ML estimates for known or invented materials

- a-Zr-Ta-Lu-O (cation ratio Zr:Ta:Lu = 66:25:9): ML-r2SCAN+rVV10 (remark: a learned potential made the glass) Young's modulus (Y) 126 GPa